Estimated by a model fitted to DFT

estimated HSE gives the Cu–Na complex (Cu_Be–Na_Be) in wurtzite BeO (remark: shallow levels aren't counted) an acceptor level (1-/0) below Ec of 7.94 eV. surrogate HSE predicts that B on W's site next to a vacancy of W in 2H-WS2 (P63/mmc) (remark: shallow levels aren't counted) has a triple acceptor level (3-/2-) below Ec of 0.48 eV. ML-predicted HSE gives Cd on Si's site next to Sn on Si's site in alpha-quartz SiO2 (P3221) (remark: shallow levels aren't counted) an acceptor level (1-/0) below Ec of 5.75 eV. surrogate HSE predicts that the Mn–Ti complex (Mn_Zr–Ti_Zr) in monoclinic ZrO2 (P21/c) (remark: shallow levels aren't counted) has a double acceptor level (2-/1-) below Ec of 2.37 eV. estimated HSE gives the Cl–Mg complex (Cl_O–Mg_La) in hexagonal La2O3 (P-3m1) (remark: shallow levels aren't counted) a double acceptor level (2-/1-) below Ec of 0.04 eV. ML-predicted HSE gives the N–Ga complex (N_Ga–Ga_i) in wurtzite GaN (P63mc) (remark: shallow levels aren't counted) a double donor level (1+/2+) below Ec of 1.26 eV. ML-HSE predicts that the Be–Lu complex (Be_Zr–Lu_Hf) in ordered Hf0.5Zr0.5O2 (Pc) (atomically ordered alloy) (remark: shallow levels aren't counted) has a transition level (3-/1-) below Ec of 3.81 eV. ML-HSE predicts that the Fe–Nb complex (Fe_Zn–Nb_In) in InGaZnO4 (P2/m) (atomically ordered alloy) (remark: shallow levels aren't counted) has a triple donor level (2+/3+) below Ec of 1.48 eV. estimated HSE gives F on C's site next to interstitial Cl in C (Fd-3m) (remark: shallow levels aren't counted) a donor level (0/1+) below Ec of 3.64 eV. ML-HSE gives interstitial Fe next to interstitial O in wurtzite ZnO (P63mc) (remark: shallow levels aren't counted) a triple donor level (2+/3+) below Ec of 2.52 eV. surrogate HSE predicts that Ta on Y's site next to a vacancy of O in cubic Y2O3 (Ia-3) (remark: shallow levels aren't counted) has an acceptor level (1-/0) below Ec of 0.5 eV. ML-predicted HSE predicts that In on Si's site next to Zn on Si's site in diamond cubic Si (Fd-3m) (remark: shallow levels aren't counted) has a donor level (0/1+) below Ec of 1.13 eV. estimated HSE predicts that the Mn–N complex (Mn_i–N_i) in hexagonal GeO2 (remark: shallow levels aren't counted) has an acceptor level (1-/0) below Ec of 0.53 eV. surrogate HSE gives the Be–K complex (Be_Cd–K_Cd) in zinc-blende CdTe (remark: shallow levels aren't counted) an acceptor level (1-/0) below Ec of 1.49 eV. estimated HSE gives the Sc–Mn complex (Sc_Si–Mn_i) in 4H-SiC (remark: shallow levels aren't counted) an acceptor level (1-/0) below Ec of 0.57 eV. surrogate HSE gives the B–Ge complex (B_Sn–Ge_Sn) in alpha-SnO (remark: shallow levels aren't counted) a donor level (0/1+) below Ec of 0.22 eV.